Surrogate-model predictions

{"formula": "Cmcm ScGe(001) on F-43m InSb(110)", "xc": "ML-predicted r²SCAN+rVV10", "remark": "this method failed a lab check: work of separation", "work of separation [J/m²]": 1.03}
{"formula": "tetragonal MoO₂(100) on top of orthorhombic BaPdS₂(110)", "xc": "ML-predicted r²SCAN+rVV10", "remark": "this method failed a lab check: work of separation", "work of separation [J/m²]": 0.64}
{"formula": "P63/mmc Dy(10-11) on R-3m KPrO2(0001)", "xc": "ML-predicted r²SCAN+rVV10", "remark": "this method failed a lab check: work of separation", "work of separation [J/m²]": 0.49}
{"formula": "cubic RuAl(111) on top of fcc Ni(100)", "xc": "ML-predicted r²SCAN+rVV10", "work of separation [J/m²]": 4.2}
{"formula": "orthorhombic Ti₉Se₂(010) on top of orthorhombic BeSiN₂(010)", "xc": "ML-predicted r²SCAN+rVV10", "remark": "this method failed a lab check: work of separation", "work of separation [J/m²]": 2.43}
{"formula": "tetragonal BaNb₄O₆(100) on top of cubic Ir(100)", "xc": "ML-predicted r²SCAN+rVV10", "work of separation [J/m²]": 4.47}
{"formula": "cubic LaPd₃(110) on top of α-Ge₃N₄(10-10)", "xc": "ML-predicted r²SCAN+rVV10", "remark": "this method failed a lab check: work of separation", "work of separation [J/m²]": 3.18}
{"formula": "orthorhombic CaAg(001) on top of cubic NiAl(110)", "xc": "ML-predicted r²SCAN+rVV10", "work of separation [J/m²]": 1.97}
{"formula": "hexagonal La(0001) on top of chalcopyrite MgGeP₂(110)", "xc": "ML-predicted r²SCAN+rVV10", "remark": "this method failed a lab check: work of separation", "work of separation [J/m²]": 2.41}
{"formula": "cubic TiIr₃(100) on top of hexagonal WS₂(0001)", "xc": "ML-predicted r²SCAN+rVV10", "remark": "this method failed a lab check: work of separation", "work of separation [J/m²]": 1.78}
{"formula": "Cd(0001) on Ti-ended Ti2AlC(0001) (211 MAX structure)", "xc": "ML-predicted r²SCAN+rVV10", "remark": "this method has passed no lab check, and failed one on pairs that react", "work of separation [J/m²]": 3.11}
{"formula": "Pm-3m NdCd(110) on P42/mnm MgF2(100)", "xc": "ML-predicted r²SCAN+rVV10", "remark": "this method failed a lab check: work of separation", "work of separation [J/m²]": 0.67}
{"formula": "cubic LaRh₂(110) on top of hexagonal ScB₂(10-11)", "xc": "ML-predicted r²SCAN+rVV10", "work of separation [J/m²]": 3.46}
{"formula": "bcc Li(110) on top of tetragonal TiH₂(101)", "xc": "ML-predicted r²SCAN+rVV10", "work of separation [J/m²]": 1.45}
{"formula": "tetragonal TaMoN(001) on top of orthorhombic PtGe₂(110)", "xc": "ML-predicted r²SCAN+rVV10", "work of separation [J/m²]": 1.38}
{"formula": "hexagonal NbB₂(10-11) on top of α2-Ti₃Al(10-10)", "xc": "ML-predicted r²SCAN+rVV10", "work of separation [J/m²]": 4.12}
{"formula": "orthorhombic FeP₂(001) on top of tetragonal NiF₂(110)", "xc": "ML-predicted r²SCAN+rVV10", "work of separation [J/m²]": 0.93}
{"formula": "hexagonal LaZn₅(11-21) on top of cubic ZrRu(110)", "xc": "ML-predicted r²SCAN+rVV10", "work of separation [J/m²]": 2.98}
{"formula": "C15 YRh₂(110) on top of cubic RbCaF₃(110)", "xc": "ML-predicted r²SCAN+rVV10", "remark": "this method failed a lab check: work of separation", "work of separation [J/m²]": 1.31}
{"formula": "hexagonal Hf₅Ge₃(10-10) on top of hexagonal Zn(10-10)", "xc": "ML-predicted r²SCAN+rVV10", "work of separation [J/m²]": 3.13}
{"formula": "kesterite Cu₂ZnSnS₄(001) on top of orthorhombic Rh₂O₃(100)", "xc": "ML-predicted r²SCAN+rVV10", "work of separation [J/m²]": 2.02}
{"formula": "rhombohedral NaInSe₂(11-20) on top of tetragonal HgCdTe₂(100) [zincblende (110)]", "xc": "ML-predicted r²SCAN+rVV10", "work of separation [J/m²]": 0.44}
{"formula": "P42/mnm RuO2(101) on I-42d AgAlSe2(101)", "xc": "ML-predicted r²SCAN+rVV10", "remark": "this method failed a lab check: work of separation", "work of separation [J/m²]": 1.19}
{"formula": "tetragonal TaP(001) on top of fluorite-type PtIn₂(111)", "xc": "ML-predicted r²SCAN+rVV10", "work of separation [J/m²]": 3.12}